Crystal  Space group  Case  Functional  Remark  Result
Hf₂RhAu (11-24) surface  P6₃/mmc, no. 194  -  ML-r2SCAN  -  r²SCAN adsorption energy of H -0.92 eV
GdHg2  P63/mmc  (11-21) surface  ML-r2SCAN  -  surface formation energy 0.88 J/m²
GaSb/In₀.₂₅Al₀.₇₅As heterostructure, coherently strained to (001)-oriented In₀.₃₇₅Al₀.₆₂₅As  -  -  ML-HSE06 + spin-orbit coupling  this method failed a lab check  conduction-band offset (In₀.₂₅Al₀.₇₅As minus GaSb) -0.06 eV
amorphous Zn34Ge31In20Si15 oxide  -  -  ML-r2SCAN+rVV10  a learned potential made the glass  ΔEf -1.91 eV atom⁻¹
C2/c Y2SiO5(10-1) on R-3c Al2O3(01-12)  -  -  ML-r2SCAN+rVV10 with HSE06 band edges  -  valence-band offset (Y₂SiO₅ minus Al₂O₃) -0.01 eV
GaPt₂  Fd-3m, no. 227  -  ML-PBEsol  -  electrical resistivity at 300 K 30.4 uOhm cm
Mn₂SnO₅ (012) surface  Pmmn, no. 59  -  ML-r2SCAN  -  ionisation energy 5.81 eV
Pd₂Cu₅  C2/m, no. 12  neutral Va_Pd, under palladium-rich conditions  ML-r2SCAN  -  defect formation energy 1.53 eV
K₂HfTe₃O₁₂ (10-11) surface  R-3m, no. 166  -  ML-r2SCAN  -  ionisation energy 4.91 eV
LaRu₂ (100) [Fd-3m] grown on Li₂Te (110) [Fm-3m], fit 2  -  -  ML-r2SCAN+rVV10  this method failed a lab check  work of separation (WoS) 1.21 J/m²
SrAcZnGa₈ (011) surface  P2, no. 3  -  ML-r2SCAN  -  surface formation energy 0.78 J/m²
TaNb₂C₂  C2/c, no. 15  neutral Va_Ta, under tantalum-rich conditions  ML-r2SCAN  -  defect formation energy 4.43 eV
Rh impurity in Ta at T = 500 K  -  -  ML-r2SCAN  -  segregation free energy at grain boundaries (ΔF_seg) -0.61 eV
Hf₁₄Ta₂Si₄SnC₇ (13-1) surface  P1, no. 1  -  ML-r2SCAN  -  surface formation energy 2.11 J/m²
C4H7AgN2O3  C2221  -  ML-r2SCAN+rVV10  -  me* 3.0 m_e
CdZn₃Se₄  P-4m2, no. 115  Hf_Cd  ML-r2SCAN+rVV10 with HSE06 band edges  further charges may be stable  acceptor level (0/1-) above Ev 2.53 eV
Sn3Sc2Te2  C2/m  -  ML-GW (G0W0@r2SCAN)  -  predicted bandgap 0.25 eV
Mg₂TiO₄ (magnesium orthotitanate)  Fddd, no. 70  (010) face, from the bulk band edges  ML-r2SCAN  -  ionisation energy 7.84 eV
TiSnO₂  Cmc2₁, no. 36  -  ML-r2SCAN+U+rVV10  -  predicted bandgap 0.00 eV
Ga₄SnS₄  Pa-3, no. 205  -  ML-r2SCAN+rVV10  -  bulk modulus 44.4 GPa
Sn on top of F-terminated diamond (001)  -  -  ML-r2SCAN  -  γ_int -3.30 J/m²
BaSn₀.₂₅Ti₀.₇₅O₃/K₀.₅Na₀.₅TaO₃ heterostructure, coherently strained to (001)-oriented PrScO₃  -  -  an ML model of a dielectric-dependent hybrid + spin-orbit coupling  this method failed a lab check  conduction-band offset (K₀.₅Na₀.₅TaO₃ minus BaSn₀.₂₅Ti₀.₇₅O₃) 0.24 eV
LaSb₂AsO₆  P-1, no. 2  -  ML-r2SCAN  -  bulk modulus 30.9 GPa
Ac2SbH3  C2/m  (010) surface  ML-r2SCAN  -  surface formation energy 0.77 J/m²
BaInGePd  Cmcm  -  ML-r2SCAN  -  r2SCAN plasma frequency 3.86 eV
La₃AuSnS₇ (11-20) surface  P6₃, no. 173  from the bulk band edges  ML-HSE06  -  ionisation energy 4.90 eV
RhPd₂Ga₉  Imm2, no. 44  -  ML-r2SCAN  -  E_form -0.35 eV atom⁻¹
Am₂O₂S  Cm, no. 8  -  ML-HSE06  -  predicted bandgap 1.46 eV
Sc₄TaZn₆Mo (213) surface  P4/mmm, no. 123  -  ML-PBEsol  -  surface formation energy 1.76 J/m²
Os (0001) contact to 1L-PdS₂  -  -  ML-r2SCAN+rVV10  -  unrelaxed work of separation W_sep 2.79 J/m²
BaCdSiO4  Ama2  -  ML-PBEsol+U  -  high-frequency dielectric constant 3.40
amorphous LaAlTiOx (La:Al:Ti = 67:21:12)  -  -  ML-r2SCAN+rVV10  a learned potential made the glass  Young's modulus (Y) 87 GPa